Surrogate-model predictions for materials that may not exist:

Crystal & Space group & Case & Theory & Remark & Result \\
\hline
Sr3NiAg & C2/m & - & ML-DFT-r2SCAN & - & predicted band gap 0.00 eV \\
HfZr2NbB8 & P6/mmm & Hf and Zr on each other's sites, charge: 0 & ML-DFT-r2SCAN & - & energy to exchange two nearby atoms 0.01 eV \\
Co–Fe–Al–B amorphous alloy (34 at.% Co, 20 at.% Fe, 7 at.% Al and 39 at.% B) & - & - & ML-DFT-r2SCAN & a learned potential made the glass; the modulus is about 15% above a fully relaxed glass's & Young's modulus 217 GPa \\
Ca5Au2O8 & I4/mmm & In on Ca's site & an ML model of the study of a defect (r2SCAN, against HSE06's band edges, with one trapped carrier's self-interaction removed) & further charges may be stable & defect's formation energy in mid-gap, under the growth that favours it 1.19 eV \\
CuAu(101) on Nb2O5(111) (B-type pentoxide structure) & - & - & ML-r2SCAN+rVV10 with HSE06 band edges & - & electron barrier 0.66 eV \\
MgFe2GeO6 & P-1 & (010) face & ML-DFT-r2SCAN & - & ionization potential 6.13 eV \\
Rb2Pd3Se4 & Fddd & As dopant on a Se site & ML-r2SCAN+rVV10 with HSE06 band edges & further charges may be stable & transition level above valence band (0/-1) 0.75 eV \\
Gd2Po4O11 & C2/c & (311) face & ML-DFT-r2SCAN & - & ionization potential 5.68 eV \\
a-Si-Al-B-O-N (cation ratio Si:Al:B = 61:28:11, N/(N+O) = 0.05) & - & - & ML-r2SCAN with HSE06's shift & a learned potential made the glass; this method failed a lab check & predicted Tauc gap 6.53 eV \\
Ti3Sb on c-BN(001) & - & - & ML-r2SCAN with HSE06 band edges & this method failed a lab check & electron barrier 3.07 eV \\
Cd17Br32 & R-3m & - & ML-DFT-HSE06 & - & predicted band gap 2.09 eV \\
ScPd2Ga on InP(110) & - & - & ML-DFT-r2SCAN & - & interface energy 0.25 J/m² \\
Sr6Se3O14 & P3 & - & ML-DFT-r2SCAN & without LO-TO splitting & top optical phonon 845 cm⁻¹ \\
Mn2PtAl & Cmcm & - & ML-DFT-r2SCAN & - & plasma frequency 3.30 eV \\
a-SiTaAlOx (Si:Ta:Al = 49:31:20) & - & - & ML-DFT-HSE06 & a learned potential made the glass & predicted gap with tail states 4.93 eV \\
a-Ga–Si–N (21 at.% Ga, 76 at.% Si and 3 at.% N, ρ = 2.650 g/cm³) & - & - & ML-r2SCAN+rVV10 & a learned potential made the glass & formation energy 0.20 eV/atom \\
Ba2YMg18Sn2Pd4 & C2 & - & ML-DFT-r2SCAN & - & shear modulus 25.2 GPa \\
a-W–N–H (73 at.% W, 3 at.% N and 24 at.% H, ρ = 2.195 g/cm³) & - & - & ML-r2SCAN+rVV10 & a learned potential made the glass & Young's modulus 239 GPa \\
amorphous Al2O3–PtTa interface, with 7 interfacial O atoms per nm² & - & - & ML-DFT-r2SCAN & a learned potential made the glass & unrelaxed work of separation 2.46 J/m² \\
amorphous Ti35Ga31Zr21Al13 oxide & - & - & ML-r2SCAN+rVV10 & a learned potential made the glass & density 4.54 g/cm³ \\
Mn3Co4As & I4/mmm & - & ML-DFT-r2SCAN & - & bulk modulus 204 GPa \\
TiPdAl5 & P4/mmm & (111) surface & ML-DFT-r2SCAN & - & surface energy 1.26 J/m² \\
Sr2(SO4)3 & R-3 & - & ML-r2SCAN+U & - & shear modulus 15.8 GPa \\
Ca4MnTe5 & P4/nmm & - & ML-r2SCAN+rVV10 & - & energy of formation -1.62 eV per atom \\
TeH29C27N6O5F & C2/c & - & ML-r2SCAN+rVV10 & - & predicted band gap 2.69 eV \\
CoTi2O4 & I41/a & V on Co's site & ML-r2SCAN with HSE06 band edges & further charges may be stable & transition level above valence band (+1/0) 1.28 eV \\
Hf3Ir6WN6O2 & P-6m2 & - & ML-DFT-r2SCAN & - & resistivity at 300 K 20.7 μΩ cm \\
Rb2Ag2Si & R-3m & - & ML-r2SCAN+rVV10 & - & energy of formation 0.00 eV per atom \\
LuGeSe3 & P-31m & (10-11) face, from the bulk band edges & ML-DFT-r2SCAN & - & ionization potential 5.86 eV \\
Ba2Au3Al & Pmm2 & - & ML-DFT-r2SCAN & - & bulk modulus 47.9 GPa \\
In0.25Ga0.75As0.0625P0.9375/AlxGa1−xP (x = 0.9375) heterostructure, strained to Zn0.375Cd0.625Se (001) & - & - & ML-HSE06 + spin-orbit coupling & this method failed a lab check & electron barrier from the first layer into the second -0.24 eV \\
ReMo2P6O21 & P21/c & - & ML-r2SCAN+U and HSE06 & - & electronic permittivity 2.92 \\